According to ML-HSE06 + SOC, the InxGa1−xSb (x = 0.5)–AlxGa1−xAs (x = 0.8125) heterointerface (substrate: GaAs(001)) (remark: this method failed a lab check) has an electron barrier from the first layer into the second of 0.3 eV.
According to ML-r2SCAN, the (111) surface of Hf3NbB4 (Amm2) has an adsorption energy of O by r2SCAN of -2.8 eV.
At the ML-r2SCAN level, trigonal KTl3Cr2O8 (P-3m1, trigonal) shows an electron effective mass of 2.3 m_e.
At the ML-r2SCAN level, AgZrO(PO4) (P212121) shows a static dielectric constant of 14.
At the ML-r2SCAN level, glassy Si0.64Sc0.36O1.82 (remark: a learned potential made the glass) shows an estimated gap with tail states of 4.3 eV.
At the ML-r2SCAN+rVV10 level, triclinic CaSb2S4 (P1, triclinic) shows an electron effective mass of 0.6 m_e.
According to ML-HSE06 + SOC, AlAs0.1875P0.8125/Al0.5625Ga0.4375P on GaAs(001) (remark: this method failed a lab check) has an electron barrier from the first layer into the second of 0.1 eV.
According to ML-r2SCAN, a film of crystalline Cu on amorphous SiO2 (remark: a learned potential made the glass) has a unrelaxed work of separation of 0.2 J/m².
At the ML-r2SCAN+rVV10 level, amorphous K13S56As31 (remark: a learned potential made the glass) shows a Young's modulus of 15 GPa.
According to ML-HSE06 + SOC, the Al0.375Ga0.625As0.75P0.25–ZnSe1−xTex (x = 0.5) heterointerface (substrate: In0.125Ga0.875As(001)) (remark: this method failed a lab check) has an electron barrier from the first layer into the second of 0.1 eV.
According to ML-r2SCAN with HSE06 band edges, 3C-SiC(001) with a Lu3Si5 overlayer (remark: this method failed a lab check) has an electron barrier of 0.2 eV.
At the ML-r2SCAN level, a dilute Cu impurity in W shows a heat of solution from its element of 1.6 eV.
At the ML-r2SCAN+rVV10 with HSE06 band edges level, Pd on Mg's site in MgCd4Te5 (R3m) (remark: further charges may be stable) shows a transition level above valence band (+1/0) of 0.1 eV.
According to ML-r2SCAN+rVV10 with HSE06 band edges, a Ni(111)/rhombohedral perovskite-type LaAlO3(10−14) stack has an electron barrier of 1.7 eV.
At the ML-r2SCAN level, ZrTiNi6Sb11 (P4/nmm) shows a plasma frequency of 3.0 eV.
According to ML-r2SCAN+rVV10 with HSE06 band edges, a Mn_Mo center in hexagonal WMoTe2Se2 (P-6m2, hexagonal) (remark: further charges may be stable) has a transition level above valence band (+1/0) of 0.4 eV.